Rough figures, taken from calculations and perturbed at random

| compound | symmetry | system | theory | remark | result |
|---|---|---|---|---|---|
| ordered ferroelectric Hf0.5Zr0.5O2 | Pc | migration of the Si interstitial, 4+ charge state | approximate r2SCAN | - | migration barrier (along [1 0 0]) 2.16 eV |
| zinc-blende ZnTe | F-43m | migration of the W interstitial, neutral charge state, unpaired electrons: 4 | approximate r2SCAN | The search reached its limit of time before it had tried every likely hop, so a lower path is likelier than usual | migration barrier (in all three dimensions) 0.73 eV |